Machine-learning estimates, not calculations

crystal; space group; case; method; result
wurtzite GaN; P63mc; complex of Ga on the N site and a C interstitial; ML-estimated HSE06; binding energy associated with Ga_N(0) + C_i(0) → Ga_N–C_i(0) 2.21 eV
Si; Fd-3m; Zr interstitial with charge 0, diamond-cubic; ML-estimated HSE06; migration barrier 2.31 eV